Machine-learning estimates, not calculations

[surrogate HSE06] crystalline InGaZnO4, with Ga and Zn ordered in rows, 1NN complex of Sn substituting for In with a single N interstitial (remark: shallow levels aren't counted): transition level above valence band (+1/0) = 1.78 eV
[ML-predicted HSE06] alpha-Al2O3, nearest-neighbor pair of substitutional yttrium on the aluminum sublattice and a hafnium atom occupying an aluminum site: binding energy for Hf_Al(+1) + Y_Al(0) → Hf_Al–Y_Al(+1) = 0.19 eV